Approximate values: calculated results with some random noise added.

Entry for Si(110) covered by Mg: approximate r2SCAN with HSE06 band edges n-SBH = about 0.6 eV.
For interfacial N-site O in the AlN/GaN(0001) heterostructure (2.85×10¹⁴/cm²), the interface segregation energy with respect to a bulk-like site in AlN expected from approximate HSE06 is about -0.49 eV.
The predicted barrier to migration along the (0 0 1) plane for Ca diffusing interstitially in bulk 2H-tungsten diselenide (charge state +2) (remark: r2SCAN's barrier changed by -0.26 eV from the smaller supercell to the larger, so it may not be converged in the cell's size), using approximate HSE06, is 1.75 eV.
Approximate r²SCAN predicts the barrier to migration along the (0 0 1) plane for V_{N}-mediated C_{N} diffusion in wurtzite aluminum nitride (charge state 0) to be 4.99 eV.
The approximate HSE06 value of the pair binding energy for neutral defects (> 0 is attractive) for a defect pair of a S-on-N substitution and an interstitial F atom (S_{N}–Fᵢ) in wurtzite gallium(III) nitride (P6₃mc, hexagonal) (remark: F_i can rearrange into a lower defect) is about 2.8 eV.
Approximate HSE06 | Al on Ti's site next to Nb on Ti's site in rutile TiO2 (P42/mnm) (remark: sensitive to the host's soft mode) | donor ionization energy (0/1+) | 3.32 eV
The value we adopt for the approximate r²SCAN (2-/1-) defect level above the top of the valence band of a defect pair of an Al-on-Hf substitution and a N-on-O substitution (Al_{Hf}–N_{O}) in ferroelectric orthorhombic hafnia is about 1.12 eV.
The approximate HSE06 value of the pair binding energy for neutral defects (> 0 is attractive) for a defect pair of a Li-on-Al substitution and an O-on-N substitution (Li_{Al}–O_{N}) in 2H-aluminum nitride is 5.87 eV.
Checked the approximate r²SCAN lowest energy found at a separation of 3.23 Å relative to the nearest-neighbor pair (charge state +1) for a defect pair of a Cu-on-Zn substitution and a vacancy on the O sublattice (Cu_{Zn}–V_{O}) in wurtzite zinc(II) oxide and got 0.7 eV.
